# Machine-learning estimates

With ML-r²SCAN+rVV10, we obtain for the Pt<sub>3</sub>Sn(111)/1L-Sb<sub>2</sub>Te<sub>3</sub> contact an unrelaxed interfacial cleavage energy of 1.30 J/m².

Calculations on LiH(100) on α-W(100) with ML-r²SCAN+rVV10 (remark: this method failed a lab check) yield an ideal work of separation (W<sub>sep</sub>) of 2.25 J/m².

With ML-RPBE, we obtain for the (120) surface plane of Ti<sub>2</sub>TaC (Cmmm, No. 65) an E<sub>ads</sub>(C) from RPBE of 0.20 eV.

With ML-r²SCAN, we obtain for manganese dissolved at low concentration in fcc zinc an enthalpy of solution from the pure element of -0.03 eV.

With ML-r²SCAN, we obtain for crystalline Ta3Ba on amorphous Al2O3 (remark: a learned potential made the glass; this method failed a lab check) an effective work function of 3.22 eV.

With ML-r²SCAN, we obtain for DyPt2Si2 (I4/mmm) a bulk modulus B of 167 GPa.

Calculations on Zn<sub>3</sub>SSe<sub>2</sub> (Cc, No. 9) (at 300 K) with ML-r²SCAN+rVV10 yield a lattice contribution to thermal conductivity in the isotopically pure limit of 15.6 W/(m·K).

With ML-r²SCAN, we obtain for U2TaB4 (Immm) a formation energy of -0.54 eV atom⁻¹.

Calculations on the Pd(111)/Nb<sub>2</sub>O<sub>5</sub>(100) (B-type pentoxide type) interface with ML-r²SCAN+rVV10 (remark: this method failed a lab check) yield a separation work of 1.06 J/m².

With ML-r²SCAN+rVV10, we obtain for C2H8Br3CuSO (P-1) an elastic shear modulus of 5.8 GPa.

With ML-r²SCAN, we obtain for Be<sub>2</sub>HfO<sub>4</sub> (P4<sub>1</sub>22, No. 91) (temperature: 300) an isotopically pure average lattice thermal conductivity at 300 K (r2SCAN, BTE) of 6.9 W/(m·K).

Calculations on Sc3Mo4 (I4/mmm) with ML-r²SCAN yield a bulk modulus B of 111 GPa.

Calculations on Zn<sub>13</sub>Fe<sub>8</sub>Cu<sub>2</sub>Ir<sub>7</sub> (Fm-3m, No. 225) with ML-r²SCAN yield an intraband plasma frequency of 3.65 eV.

With ML-r²SCAN, we obtain for glassy Zr-Si-P-Ga (15 at.% Si, 13 at.% P and 7 at.% Ga, balance Zr) (remark: a learned potential made the glass) a formation energy of -0.70 eV atom⁻¹.

Calculations on In0.375Ga0.625P/In0.0625Ga0.9375As0.8125P0.1875 on Ge(110) with ML-HSE06+SOC (remark: this method failed a lab check) yield a valence-band offset (In<sub>0.375</sub>Ga<sub>0.625</sub>P minus In<sub>0.0625</sub>Ga<sub>0.9375</sub>As<sub>0.8125</sub>P<sub>0.1875</sub>) of -0.39 eV.

Calculations on an Au<sub>3</sub>In/InAs(001) Schottky contact with ML-r²SCAN yield an interfacial energy of 0.43 J/m².

Calculations on the junction between β-AlIn<sub>0.25</sub>Ga<sub>0.75</sub>O<sub>3</sub> and β-Ga<sub>2</sub>O<sub>3</sub> (substrate: β-Al<sub>0.5</sub>In<sub>0.5</sub>GaO<sub>3</sub>(−201)) with an ML model of a dielectric-dependent hybrid+SOC (remark: this method failed a lab check) yield a valence-band offset (β-AlIn<sub>0.25</sub>Ga<sub>0.75</sub>O<sub>3</sub> minus β-Ga<sub>2</sub>O<sub>3</sub>) of -0.09 eV.

Calculations on GeSe(100) on Mg<sub>2</sub>Sn(110), fit 2 with ML-r²SCAN+rVV10 (remark: this method failed a lab check) yield an ideal work of separation (W<sub>sep</sub>) of 0.55 J/m².

Calculations on the (010) surface plane of cesium strontium bromide (Pnma, No. 62) (from the bulk band edges) with ML-r²SCAN+rVV10 yield an IP of 6.57 eV.

With an ML model of a learned potential, we obtain for MgSiTiON glass (20.5 at.% Mg, 16.8 at.% Si, 3.7 at.% Ti, 53.6 at.% O and 5.3 at.% N) a specific mass of 2.82 g/cm³.

With ML-r²SCAN+U and HSE06, we obtain for GeB<sub>4</sub>O<sub>7</sub> (Cmcm, No. 63) a high-frequency dielectric constant of 3.39.

Calculations on aluminum lanthanum tantalum silicon oxide glass (Al<sub>0.51</sub>La<sub>0.21</sub>Ta<sub>0.2</sub>Si<sub>0.08</sub>O<sub>1.74</sub>) with ML-r²SCAN (remark: a learned potential made the glass) yield a formation energy of -3.24 eV atom⁻¹.

With ML-HSE06, we obtain for arsenic incorporated on the silicon sublattice in AgCuCdSiTe<sub>4</sub> (I-4, No. 82) (remark: further charges may be stable) an E(+/0) - E<sub>VBM</sub> of 0.47 eV.

Calculations on the Co(10-10)/1L-Bi<sub>2</sub>Te<sub>3</sub> contact with ML-r²SCAN+rVV10 with HSE06 band edges (remark: this method failed a lab check) yield an n-type Schottky barrier of -0.70 eV.